Estimated by a model fitted to DFT

cubic ScPdSb(110)/rhombohedral KPrS₂(101̄4) by ML-r2SCAN+rVV10 -> work of separation 0.78 J/m²
P63/mcm Zr5Al3C(0001) on P63mc CuI(10-10) by ML-r2SCAN+rVV10 (remark: this method failed a lab check: work of separation) -> work of separation 1.76 J/m²
TaN(101̄0) (P6̄2m)/tetragonal Zr₃Te(110) by ML-r2SCAN+rVV10 -> work of separation 4.79 J/m²
B2 HoRh(110)/hexagonal Be(0001) by ML-r2SCAN+rVV10 -> work of separation 2.95 J/m²
WC-type ZrTe(101̄1)/cubic RbCaF₃(110) by ML-r2SCAN+rVV10 (remark: this method failed a lab check: work of separation) -> work of separation 1.03 J/m²
Pm-3m Ba3SnO(110) on P63/mmc Lu(0001) by ML-r2SCAN+rVV10 -> work of separation 1.06 J/m²
cubic PtAl(100)/tetragonal CuBSe₂(110) by ML-r2SCAN+rVV10 (remark: this method failed a lab check: work of separation) -> work of separation 0.79 J/m²
Pm-3m TiRu(111) on P-3c1 Mg4Nb2O9(0001) by ML-r2SCAN+rVV10 (remark: this method failed a lab check: work of separation) -> work of separation 1.66 J/m²
P3121 IrGe4(0001) on F-43m ZnTe(110) by ML-r2SCAN+rVV10 (remark: this method failed a lab check: work of separation) -> work of separation 0.8 J/m²
trigonal Ge₂As₂Te₅(0001)/cubic Na₂S(111) by ML-r2SCAN+rVV10 -> work of separation 0.26 J/m²
hexagonal Pt₂Ge(101̄0)/hexagonal Nb₃S₄(101̄0) by ML-r2SCAN+rVV10 -> work of separation 1.94 J/m²
P213 PtAl(100) on P4132 Mo3Al2C(100) by ML-r2SCAN+rVV10 -> work of separation 3.33 J/m²